Machine-learning estimates, not calculations

A nearest-neighbor pair of a Lu_Y substitution and substitutional calcium on the yttrium sublattice in bixbyite Y2O3 was studied in ML-predicted HSE06 (remark: shallow levels aren't counted), where its CBM-referenced depth of ε(0/-1) equals 4.95 eV. A single Sn atom replacing La paired with Zr substituting for La at nearest-neighbour distance in hexagonal La2O3 was studied in ML-estimated HSE06 (remark: shallow levels aren't counted), where its depth of the +2/0 level below the CBM equals 1.75 eV. Within estimated HSE06, Li at a site normally held by Ga directly beside a vacancy on the Ga sublattice in beta-Ga2O3 (C2/m) (remark: shallow levels aren't counted) is found to have a ε(-2/-3) measured down from the conduction band edge of 1.87 eV. A nearest-neighbor pair of N substituting for Si and substitutional As on the Si sublattice in 4H-SiC (P63mc) was studied in estimated HSE06 (remark: shallow levels aren't counted), where its charge transition level (+1/0) below the conduction band minimum equals 1.21 eV. Substitutional In on the Si sublattice paired with O replacing a Si atom in diamond cubic Si (Fd-3m) was studied in surrogate HSE06 (remark: shallow levels aren't counted), where its ε(+1/0) measured down from the conduction band edge equals 0.47 eV. A nearest-neighbor pair of Sc replacing an Al atom and substitutional La on the Al sublattice in α-Al2O3 was studied in ML-HSE06 (remark: shallow levels aren't counted), where its transition level below conduction band (+2/+1) equals 7.77 eV. Si in place of one B atom next to a Zn atom occupying a B site in bulk hexagonal BN was studied in estimated HSE06 (remark: shallow levels aren't counted), where its depth of the -1/-2 level below the CBM equals 1.08 eV. Within ML-estimated HSE06, a F_i interstitial beside substitutional Sc on the Ti sublattice in rutile TiO2 (remark: shallow levels aren't counted) is found to have a distance of the -1/-2 level below the conduction band of 2.59 eV.